Rough figures, taken from calculations and perturbed at random

approximate DFT-HSE06 gives sulfur on the carbon site adjacent to sulfur on the carbon site in 4H-SiC (remark: S_C–S_C(+4) may not be converged) a trap level E_t − E_v (3+/4+) of 1.63 eV.
approximate DFT-HSE06 gives titanium on the aluminum site adjacent to silicon on the aluminum site in corundum (Al₂O₃) a trap level E_t − E_v (0/+) of 6.02 eV.
approximate DFT-HSE06 predicts that magnesium on the hafnium site adjacent to indium on the hafnium site in monoclinic HfO₂ (remark: the host may rearrange around In_Hf–Mg_Hf(0); the host may rearrange around Mg_Hf(+1)) has a binding energy of the complex (In_Hf⁻ + Mg_Hf⁺ ⇌ (In_Hf–Mg_Hf)⁰, isolated defects minus complex) of 0.87 eV.
approximate DFT-HSE06 predicts that the oxygen vacancy adjacent to yttrium on the hafnium site in monoclinic ZrHfO₄ [Pc] (ordered mixed crystal) has a binding energy of the complex (Y_Hf⁻ + V_O⁺ ⇌ (Y_Hf–V_O)⁰, isolated defects minus complex) of 0.2 eV.
approximate DFT-HSE06 gives S on Si's site next to interstitial Ni in diamond cubic Si [Fd-3m] a trap level E_t − E_v (+/2+) of 0.29 eV.
approximate DFT-HSE06 gives the nitrogen vacancy adjacent to sulfur on the nitrogen site in cubic BN [F4̄3m] (remark: S_N–v_N(0) can rearrange into a lower defect; S_N–v_N can rearrange into a lower defect) a trap level E_t − E_v (0/+) of 3.35 eV.